MoAl5 on BAs(110) by ML-r²SCAN with HSE06 band edges (remark: this method failed a lab check) -> barrier height ΦBn 1.47 eV
AlGaN2(10-10)/Yb interface by ML-r²SCAN with HSE06 band edges (remark: this method failed a lab check) -> barrier height ΦBn 1.87 eV
InAlAs2(110)/Nb3Ga2 interface by ML-r²SCAN with HSE06 band edges (remark: this method failed a lab check) -> barrier height ΦBn 0.46 eV
AlGaAs2(110)/MoNi4 interface by ML-r²SCAN with HSE06 band edges (remark: this method failed a lab check) -> barrier height ΦBn 0.85 eV
AlGaSb2(001)/Pt7Cu interface by ML-r²SCAN with HSE06 band edges (remark: this method failed a lab check) -> barrier height ΦBn 0.55 eV
NbB on Ge(111) by ML-r²SCAN with HSE06 band edges (remark: this method failed a lab check) -> barrier height ΦBn 0.59 eV
6H-SiC(0001)/HfMo2 interface by ML-r²SCAN with HSE06 band edges (remark: this method failed a lab check) -> barrier height ΦBn 0.81 eV
Re3B on BP(001) by ML-r²SCAN with HSE06 band edges (remark: this method failed a lab check) -> barrier height ΦBn 1.18 eV
Cr on 4H-SiC(000-1) by ML-r²SCAN with HSE06 band edges (remark: this method failed a lab check) -> barrier height ΦBn 1.21 eV
HfOs on Ge(111) by ML-r²SCAN with HSE06 band edges (remark: this method failed a lab check) -> barrier height ΦBn 0.46 eV
β-Ga2O3(001)/WIr3 interface by ML-r²SCAN with HSE06 band edges (remark: this method failed a lab check) -> barrier height ΦBn 0.87 eV
CdS(0001)/La2Sn5 interface by ML-r²SCAN with HSE06 band edges (remark: this method failed a lab check) -> barrier height ΦBn -0.28 eV
6H-SiC(0001)/IrSi interface by ML-r²SCAN with HSE06 band edges (remark: this method failed a lab check) -> barrier height ΦBn 1.65 eV
c-BN(001)/RuGa interface by ML-r²SCAN with HSE06 band edges (remark: this method failed a lab check) -> barrier height ΦBn 3.46 eV
Si(110)/BaSi6 interface, with La segregated at the interface by ML-r²SCAN with HSE06 band edges (remark: this method failed a lab check) -> barrier height ΦBn 0.47 eV
6H-SiC(0001)/Zr interface by ML-r²SCAN with HSE06 band edges (remark: this method failed a lab check) -> barrier height ΦBn 0.87 eV